Estimates, from a fitted model

compound | ML-estimated lattice parameter c [Å]
P63/m Sr4Mn3Sn3O15: 6.89
P63/mmc Cs2Pb3C3O9F2: 9.07
P-4m2 Ni2AgSb3: 5.86
P4/nmm LaMg0.093Mn0.837Sb2: 12.41
I4/mcm Mn5Si0.83B2As0.17: 11.10
R-3m CsSe2O6: 14.84
P4/nmm ErSi1.76Sn0.392Ga1.568: 11.83
P-62m LaMgSb: 7.05
I4/mmm Sr3Al0.4Ni1.6O7: 17.83
I41/amd TeBr4: 12.53
R-3m GdCo2O4: 12.50
R-3m FeInSe2: 16.83
R-3m CsPd2Se3: 11.39
P4/mmm Ti0.836Nb0.0456Ta0.1824Al0.936: 9.00
I4/m Sr2WReO6: 8.31
R32 PrFe3(BO3)4: 8.19
P4/nmm RbZnP: 10.15
R-3m Sb2Te1.5S1.5: 31.95
I-42m Cu2GeSe4: 12.54
P63mc Ge0.62Si0.38C: 11.24
I-42m Cu2CdGe0.76Sn0.24Se4: 11.37
P4/mbm Sr2Ge2Sn: 4.755
I4/mmm YbGa2Mg2: 10.54
I41/acd NbAsS4: 12.10